Ga₉Ge₂BiAs₆ (#5), (001) slab by ML-r²SCAN => specific surface energy 0.72 J/m2